Surrogate-model predictions

orthorhombic WP<sub>2</sub>(010)/rhombohedral Ba<sub>2</sub>BiSbO<sub>6</sub>(10-11) interface by ML-predicted r2SCAN+rVV10 (remark: this method failed a lab check: work of separation) -> ideal work of separation (W<sub>sep</sub>) 0.51 J m⁻²